ML estimates for possibly hypothetical materials (not simulated directly)

Crystal; Symmetry; Theory; ΔH_f [eV/atom]
monoclinic LaCoC2; Cc, monoclinic; ML-r²SCAN; -0.3
monoclinic Zn3Ga2Te6; C2, monoclinic; ML-r²SCAN+rVV10; -0.5